ML-HSE06+D3 gives ScLiTe2 (space group I-42d) a static k value of 7.6.
ML-r2SCAN meta-GGA predicts that Mg3SiPN5 (space group Pna21) has a static k value of 8.4.
ML-r2SCAN meta-GGA gives CuP2O6 (space group C2/c) a static k value of 5.72.
ML-r²SCAN and r²SCAN+rVV10 gives Cd4Sb12Te7Se4S11 (space group R-3) a static k value of 78.
ML-r²SCAN and HSE06 gives Lu3SrB3S10 (space group I4) a static k value of 13.3.
ML-r²SCAN+rVV10 predicts that ZnMg2Hf2CaSe8 (space group Cc) has a static k value of 18.3.
ML-r2SCAN meta-GGA predicts that B2AsP (space group P-4m2) has a static k value of 9.1.
ML-r2SCAN meta-GGA gives Cu2Ba5O8 (space group I4/mmm) a static k value of 17.3.
ML-r²SCAN and r²SCAN+rVV10 gives Si2P3H6N3F8 (space group P65) a static k value of 3.85.
ML-r²SCAN+U+rVV10 and HSE06 predicts that MnK2F6 (space group Amm2) has a static k value of 5.47.
ML-r²SCAN+U+rVV10 and HSE06 predicts that NH4VO(PO4)·H2O (space group P21) has a static k value of 6.07.
ML-r²SCAN+U and HSE06 gives Ra2Co3O8 (space group P-1) a static k value of 13.2.
ML-r2SCAN meta-GGA gives FeKO2 (space group Pmmm) a static k value of 10.5.
ML-r²SCAN and r²SCAN+rVV10 gives Ca3Ba21H8N12Cl4 (space group Cc) a static k value of 28.5.
ML-r²SCAN+U and HSE06 predicts that MgCoF5 (space group C2/c) has a static k value of 7.3.
ML-r2SCAN meta-GGA predicts that NaH2AsO4 (space group Pna21) has a static k value of 5.39.
ML-r2SCAN meta-GGA predicts that NbCuBaS4 (space group I-4) has a static k value of 10.8.
ML-r2SCAN meta-GGA predicts that HfBe2O4 (space group C222) has a static k value of 14.7.
ML-r²SCAN and r²SCAN+rVV10 predicts that AgK2P (space group Cmcm) has a static k value of 10.3.
ML-r²SCAN+rVV10 and PBEsol+U gives CrInS3 (space group Cmc21) a static k value of 13.0.
ML-r²SCAN0 gives GaY3O6 (space group R-3) a static k value of 12.0.
ML-r²SCAN+rVV10 gives BiSbCl8 (space group Pnma) a static k value of 8.0.
ML-r²SCAN and r²SCAN+rVV10 gives Bi2Ba2O2Se3 (space group C2/m) a static k value of 40.0.
ML-HSE06 hybrid DFT predicts that SbO5As (space group P212121) has a static k value of 7.1.
ML-HSE06 hybrid DFT predicts that BeNiO3 (space group R-3) has a static k value of 12.0.
ML-r²SCANh predicts that RuCa6O8 (space group Fm-3m) has a static k value of 11.3.
ML-r2SCAN meta-GGA predicts that BiTa3As6O24 (space group R3) has a static k value of 14.1.
ML-r²SCAN+U+rVV10 and PBEsol+U gives MgKI3 (space group Pnma) a static k value of 8.4.
ML-r2SCAN meta-GGA gives Pd2PbO2 (space group P63/mmc) a static k value of 32.4.
ML-r²SCAN and r²SCAN+rVV10 gives Bi4NbTa3Ba2O18 (space group R-3c) a static k value of 72.
ML-r²SCANh gives NbGa3Sr3Si2O14 (space group P321) a static k value of 14.0.
ML-r2SCAN meta-GGA gives MoWO6 (space group R3m) a static k value of 32.5.